Properties predicted by machine learning for real and hypothetical materials.

We ran ML-r2SCAN meta-GGA on rhombohedral bismuth calcium tin oxide Bi<sub>2</sub>CaSnO<sub>6</sub> (R3, no. 146) and found that its static permittivity is 28.9. When YTaO4 (C2/m) is calculated with ML-r2SCAN meta-GGA, the static permittivity is 13.9. When breathing pyrochlore Cr<sub>4</sub>CuInS<sub>8</sub> is calculated with ML-r²SCAN and HSE06, the static permittivity is 10.7. We ran ML-r²SCAN+U and HSE06 on orthorhombic manganese titanium molybdenum oxide MnTiMo<sub>2</sub>O<sub>8</sub> (Cmmm, no. 65) and found that its static permittivity is 63.3.